Estimated by a model fitted to DFT

formula & functional & remark & work of separation [J/m²] \\
\hline
tetragonal FePd(001)/cubic FeNi3(111) & ML-r2SCAN+rVV10 & - & 4.9 \\
orthorhombic LaInO3(100)/orthorhombic RuSb2(010) & ML-r2SCAN+rVV10 & - & 1 \\
orthorhombic SiSe2(010)/zinc-blende AlSb(110) & ML-r2SCAN+rVV10 & - & 0.2 \\
bcc Cs(100)/anti-bixbyite Mg3P2(100) & ML-r2SCAN+rVV10 & this method failed a lab check: work of separation & 0.9 \\
cubic GaSb(111)A/cubic SrCl2(111) & ML-r2SCAN+rVV10 & - & 0.2 \\
FeB-structured ZrSi(111)/Hf(0001) interface & ML-r2SCAN+rVV10 & this method has passed no lab check, and failed one on pairs that react & 3.5 \\
CuZn(110) on YAlO3(001) (orthorhombic perovskite structure) & ML-r2SCAN+rVV10 & this method failed a lab check: a work of adhesion's change between two substrates & 1.2 \\
cubic TiIr3(111)/fcc Pd(100) & ML-r2SCAN+rVV10 & - & 4.4 \\